Approximate values from a learned model

Compound, Space group, Functional, Remark, Result
Ba2In3PdGe4, P-4m2, ML-DFT (r2SCAN), -, interband ε2 (2 eV) 19.5
MgAg2Mn2, C2/m, ML-DFT (r2SCAN), -, daylight through a 10 nm film 28.6 %
Ca2TeSe, R-3m, ML-r²SCAN+rVV10, -, predicted gap slope with log volume 2.86 eV
MgV3Ge3, R-3, ML-DFT (r2SCAN), -, Poisson ratio 0.208
Pd3Te4, C2/m, ML-DFT (r2SCAN), -, colour CIELAB (L*) 87.0
tetragonal Ti4RhAg, P4/mmm, ML-DFT (r2SCAN), -, elastic constant (C33) 176 GPa
monoclinic Ta2NiRuB4, Cm, ML-DFT (r2SCAN), -, cohesive energy with spin-orbit coupling 6.86 eV/atom
orthorhombic Ba2Zn2Rh3Mn4, Fmmm, ML-DFT (r2SCAN), -, volume 20.3 Å³/atom
rhombohedral LuCrO3, R-3c, ML-r²SCAN shifted to the HSE06 gap, -, refractive index at 589 nm 2.15
triclinic Sr2CdSi2, P1, ML-DFT (r2SCAN), -, lowest plasma frequency 1.11 eV
Rh4CuIn5, P4/mmm, ML-DFT (r2SCAN), -, elastic constant (C13) 135 GPa
cubic Ta6CrAl, Pm-3, ML-DFT (r2SCAN), "probably metallic, and in good metals electrons carry most of the heat", minimum lattice thermal conductivity 0.821 W/(m K)
Nb3SICl6, R3, ML-r²SCAN+rVV10, -, hole mass (in the ab plane) 9.5 m_e
tetragonal TlIBr, I4/mmm, ML-r²SCAN+rVV10, -, distance to the next conduction band 2.21 eV
tetragonal CsVF6, P4_1, ML-r²SCAN shifted to the HSE06 gap, -, refractive index at 589 nm (across c) 1.66
monoclinic La6AsP2S3, C2/m, ML-r²SCAN+rVV10, -, states at Fermi level 0.361 per eV per atom
"In0.375Ga0.625As0.8125Sb0.1875/GaAsSb (12.5% Sb), (110) orientation, at the in-plane lattice constant of InAs", -, ML-HSE06+SOC, -, predicted first layer's gap 0.202 eV
hexagonal HoGaAu, P-62m, ML-DFT (r2SCAN), -, universal anisotropy index 0.55
monoclinic CaCu2Si, P2_1/c, ML-DFT (r2SCAN), -, daylight through a 10 nm film 28.4 %
monoclinic Zn3WS6, P2_1/c, ML-r²SCAN+SOC, -, conduction spin splitting coefficient α 0.0000 eV Å
tetragonal AgGaSe2 (110)/tetragonal BaWO4 (101) interface, -, ML-r²SCAN+rVV10, -, interface dipole 1.99 eV
tetragonal AuPt2In4, P4/mmm, ML-DFT (r2SCAN), -, cohesive energy 3.99 eV/atom
triclinic LiScAlSi3Po6Pb, P-1, ML-r²SCAN+SOC, -, conduction spin splitting coefficient α 0.0000 eV Å
orthorhombic Zr2Zn18Fe13Ir2, Pmmm, ML-DFT (r2SCAN), -, net moment 0.704 μB/atom